Machine-learning estimates, not calculations

zinc-blende GaAs, Cl substituting for As next to a Mn atom occupying a Ga site by ML-predicted HSE06 => defect-pair binding energy for Cl_As(+1) + Mn_Ga(-1) → Cl_As–Mn_Ga(0) 1.04 eV
wurtzite AlN (space group P63mc), As on N's site next to C on N's site by estimated HSE06 => fixed-charge binding energy for As_N(0) + C_N(0) → As_N–C_N(0) 0.74 eV
α-Al2O3, B on Al's site next to interstitial Cu by ML-predicted HSE06 => binding energy of the pair in charge state -3 1.88 eV
zinc-blende ZnS, nearest-neighbor pair of a Ni_i interstitial and C at a Zn site by surrogate HSE06 => complex binding energy, C_Zn(-2) + Ni_i(0) → C_Zn–Ni_i(-2) 1.47 eV
α-quartz SiO2, F substituting for O paired with an extra, interstitial Cu atom by surrogate HSE06 => stabilization energy of the pair in F_O(-1) + Cu_i(+1) → F_O–Cu_i(0) 2.59 eV
bixbyite In2O3 (space group Ia-3), complex of Ag on the In sublattice and W on the In sublattice at nearest-neighbour separation by ML-estimated HSE06 => binding energy (positive if they attract) (Ag_In(-2) + W_In(+3) → Ag_In–W_In(+1)) 2.44 eV
ZrSiO4 (space group I41/amd), nearest-neighbor pair of a vacancy on the Zr site and Sc at a Zr site by estimated HSE06 => binding energy (attraction positive) for Sc_Zr(-1) + v_Zr(0) → Sc_Zr–v_Zr(-1) 0.12 eV
β-Si3N4, Zn interstitial carrying total charge 0 by ML-r2SCAN => migration barrier 0.13 eV
wurtzite BeO, B replacing a Be atom paired with Hf replacing a Be atom by surrogate HSE06 => E_B (neutral) 2.62 eV
zinc-blende AlAs, O on As moving with a neighbouring V_As carrying total charge -2 by ML-r2SCAN => migration barrier 2.7 eV
orthorhombic Si2N2O, complex of a Hf atom occupying a Si site and N at an O site by ML-predicted HSE06 (remark: shallow levels aren't counted) => location of ε(-1/-3) above the valence band edge 6.38 eV
monoclinic ZrO2 (space group P21/c), nearest-neighbour configuration of Li on the Zr sublattice and one Li atom in an interstitial position by ML-predicted HSE06 => binding energy (positive if they attract) (Fermi level at the conduction band's bottom) 1.42 eV
tetragonal GeO2, Ag on Ge's site next to Sr on Ge's site by estimated HSE06 (remark: shallow levels aren't counted) => thermodynamic 0/-1 level above the valence band 0.95 eV
β-Ga2O3 (space group C2/m), Cd substituting for Ga immediately neighbouring the O_i defect by estimated HSE06 (remark: shallow levels aren't counted) => transition level above valence band (-1/-3) 3.59 eV
cubic Y2O3, F occupying one O site directly beside the Na-on-Y substitution by ML-predicted HSE06 => complex binding energy, F_O(+1) + Na_Y(-1) → F_O–Na_Y(0) 0.74 eV
rutile SnO2 (space group P42/mnm), C in place of one O atom paired with a vacancy on the O site by surrogate HSE06 (remark: shallow levels aren't counted) => transition level for +4/+2 relative to the VBM 1.63 eV
GaP (space group F-43m), vanadium migration by the interstitial mechanism, zinc-blende, charge +1 by ML-predicted HSE06 => migration barrier 1.09 eV
ferroelectric orthorhombic HfO2, substitutional F on the O site and an extra N atom between lattice sites on neighbouring sites by ML-estimated HSE06 => binding energy (positive if they attract) (F_O(+1) + N_i(+2) → F_O–N_i(+3)) -0.16 eV
zinc-blende InP, Cl on P's site next to interstitial Cu by ML-estimated HSE06 => binding energy (attraction positive) for Cl_P(+2) + Cu_i(+1) → Cl_P–Cu_i(+3) -0.62 eV
hexagonal lanthana, vanadium in an interstitial position adjacent to nitrogen in an interstitial position by ML-predicted DFT-HSE06 => binding energy (positive if they attract) (between neutral defects) 2.39 eV
hafnon (HfSiO4), Se at an O site paired with Se on the O site by ML-predicted HSE06 => fixed-charge binding energy for Se_O(+1) + Se_O(+1) → Se_O–Se_O(+2) 1.47 eV
zinc-blende CdTe, one Nb atom in place of a host Cd atom immediately neighbouring a single Sc atom replacing Cd by ML-HSE06 => Fermi-level-dependent binding energy at the conduction band's bottom 0.05 eV
3C-SiC (space group F-43m), B_C-Cu_i pair by ML-HSE06 => fixed-charge binding energy for B_C(0) + Cu_i(+1) → B_C–Cu_i(+1) 0.87 eV
BN (space group F-43m), interstitial La [+3], zinc-blende by ML-predicted r2SCAN => migration barrier 3.19 eV
wurtzite GaN, Sr substituting for Ga paired with Sr replacing a Ga atom by estimated HSE06 => energy released by the reaction Sr_Ga(-1) + Sr_Ga(0) → Sr_Ga–Sr_Ga(-1) 0.28 eV
ZnO, Mn_Zn-V_Zn pair in the -2 charge state, wurtzite by estimated r2SCAN => kinetic barrier to long-range diffusion 1.05 eV
CaF2 (space group Fm-3m), first-neighbour pair formed by N substituting for F and interstitial O by surrogate HSE06 => complex binding energy for total charge +1 2.23 eV
anatase TiO2, 1NN complex of substitutional Mg on the Ti site with the Te-on-O substitution by ML-predicted HSE06 => neutral-state association energy 2.77 eV
diamond cubic Si, In on Si's site next to interstitial Cl by estimated HSE06 => binding energy for In_Si(-1) + Cl_i(+1) → In_Si–Cl_i(0) 0.73 eV
Hf0.5Zr0.5O2 in hafnia's polar orthorhombic form, with Hf and Zr in alternate (001) planes, substitutional La on the Zr sublattice next to P replacing an O atom by estimated HSE06 => binding energy at E_F = the conduction band's bottom -0.15 eV
zinc-blende GaSb (space group F-43m), Sc on Ga's site next to Sc on Ga's site by ML-estimated HSE06 => binding energy when E_F lies at the conduction band's bottom 0.01 eV
ZnSe (space group F-43m), migration of interstitial Ti, zinc-blende, charge +2 by ML-estimated r2SCAN => migration enthalpy 1.2 eV